Rough figures, taken from calculations and perturbed at random

Within approximate r²SCAN, diffusion of the $\mathrm{Sn_{Pt}}$-$\mathrm{V_{Pt}}$ complex in platinum (Pt) is found to have a 3D migration energy barrier E$_m$ of 1.5 eV.

Diffusion of the $\mathrm{Sn_{Ru}}$-$\mathrm{V_{Ru}}$ complex in elemental ruthenium (Ru) was studied in approximate r²SCAN, where its migration energy barrier E$_{mig}$ (for transport at least along [1 0 0]) equals 2.92 eV.

Within approximate HSE, F migration by the interstitial mechanism in MgO (Fm-3m) (rock-salt, charge +1) (remark: At the highest saddle the closed shell isn't the lowest electronic state) is found to have a 3D migration energy barrier E$_m$ of 3.26 eV.

Within approximate r²SCAN, $\mathrm{Na_{i}}$ migration in garnet Y$_3$Al$_5$O$_{12}$ (singly positive) is found to have a migration barrier E$_m$ in the [1 $\bar{1}$ 1] direction of 0.19 eV.

$\mathrm{Cl_{i}}$ migration in θ-aluminum(III) oxide (singly negative) was studied in approximate r²SCAN, where its migration barrier E$_m$ in the [0 1 0] direction equals 0.62 eV.

Within approximate HSE, $\mathrm{Sn_{i}}$ migration in diamond-cubic carbon (doubly positive) (remark: r2SCAN's barrier changed by -0.55 eV from the smaller supercell to the larger, so it may not be converged in the cell's size; In r2SCAN a form with the displaced host atom further from the guest, or the host further rearranged, lies up to 0.5 eV below the lowest compact form) is found to have a 3D migration energy barrier E$_m$ of 4.39 eV.

Within approximate HSE, B migration by the interstitial mechanism in ZnSe (F-43m) (zinc-blende, charge +3) is found to have a 3D migration energy barrier E$_m$ of 1.18 eV.

$\mathrm{N_{i}}$ migration in indium monophosphide (InP) (singly positive, unpaired electrons: 2) was studied in approximate HSE (remark: If the spin changes on the way, to 0 unpaired electrons, the barrier in r2SCAN could be as low as 1.08 eV; If the spin changes on the way, to 0 unpaired electrons, the barrier in HSE06 could be as low as 1.18 eV), where its 3D migration energy barrier E$_m$ equals 1.52 eV.

$\mathrm{Be_{i}}$ migration in rutile titanium(IV) oxide (doubly positive) was studied in approximate r²SCAN, where its migration barrier E$_m$ in the [0 0 1] direction equals 0.71 eV.

$\mathrm{Cr_{i}}$ migration in orthorhombic yttrium(III) fluoride (triply positive, unpaired electrons: 3) was studied in approximate r²SCAN (remark: The lowest form's or the saddle's largest moves, in the smaller cell and then in HSE06, add up to over 0.8 Å, so HSE06's value is less sure), where its migration barrier E$_m$ in the [0 1 0] direction equals 2.94 eV.

Within approximate r²SCAN, diffusion of the $\mathrm{Sn_{Si}}$-$\mathrm{V_{Si}}$ complex in 4H-carborundum (net charge 0, unpaired electrons: 2) is found to have a migration barrier within the (0 0 1) plane of 5.46 eV.

Within approximate r²SCAN, $\mathrm{W_{i}}$ migration in cuprite red copper oxide (doubly positive) (remark: At the lowest form or the saddle a carrier is only weakly bound, and spreads over much of the supercell; The lowest form's or the saddle's largest moves, in the smaller cell and then in HSE06, add up to over 0.8 Å, so HSE06's value is less sure) is found to have a 3D migration energy barrier E$_m$ of 1.24 eV.

Si migration by the interstitial mechanism in InGaZnO4 (P2/m) (ordered crystalline, charge +4) was studied in approximate r²SCAN (remark: In r2SCAN a form with the displaced host atom further from the guest, or the host further rearranged, lies up to 0.4 eV below the lowest compact form), where its migration barrier E$_m$ in the [0 1 0] direction equals 2.4 eV.

Within approximate r²SCAN, $\mathrm{Be_{i}}$ migration in rhombohedral lithium metatantalate (doubly positive) is found to have a migration barrier within the (0 0 1) plane of 0.84 eV.

Diffusion of the $\mathrm{Al_{Ga}}$-$\mathrm{V_{Ga}}$ complex in gallium mononitride (GaN) (triply negative) was studied in approximate r²SCAN, where its migration barrier within the (0 0 1) plane equals 2.29 eV.

Within approximate HSE, $\mathrm{Au_{i}}$ migration in zinc telluride (ZnTe) (singly negative) is found to have a 3D migration energy barrier E$_m$ of 0.41 eV.

Al migration by the interstitial mechanism in Ge (Fd-3m) (diamond-cubic, charge +1) was studied in approximate HSE, where its 3D migration energy barrier E$_m$ equals 0.99 eV.

Within approximate r²SCAN, $\mathrm{Mo_{i}}$ migration in zinc blende boron monoarsenide (singly positive, unpaired electrons: 1) (remark: If the spin changes on the way, to 3 unpaired electrons, the barrier in r2SCAN could be as low as 3.10 eV; If the spin changes on the way, to 3 unpaired electrons, the barrier in HSE06 could be as low as 3.05 eV) is found to have a 3D migration energy barrier E$_m$ of 3.37 eV.

Cr migration by the interstitial mechanism in GeO2 (P3121) (α-quartz, charge +2, unpaired electrons: 4) was studied in approximate HSE, where its migration barrier E$_m$ in the [0 0 1] direction equals 0.26 eV.

Diffusion of the $\mathrm{Al_{Ca}}$-$\mathrm{V_{Ca}}$ complex in fluorite-type calcium difluoride (singly negative) was studied in approximate r²SCAN, where its 3D migration energy barrier E$_m$ equals 2.13 eV.

Within approximate HSE, $\mathrm{C_{i}}$ migration in gallium monophosphide (GaP) (net charge 0) is found to have a 3D migration energy barrier E$_m$ of 0.62 eV.

Within approximate HSE, Ca migration by the interstitial mechanism in SrTiO3 (I4/mcm) (tetragonal, charge +2) is found to have a 3D migration energy barrier E$_m$ of 1.94 eV.

Within approximate HSE, B migration by the interstitial mechanism in AlAs (F-43m) (zinc-blende, charge -1) is found to have a 3D migration energy barrier E$_m$ of 0.35 eV.

Within approximate r²SCAN, diffusion of the $\mathrm{F_{N}}$-$\mathrm{V_{N}}$ complex in titanium(III) nitride (TiN) is found to have a 3D migration energy barrier E$_m$ of 2.66 eV.